Task: estimate the ML-DFT-r2SCAN result for Al at infinite dilution in Pt.
Answer: heat of solution ΔH_sol from the pure element -2.96 eV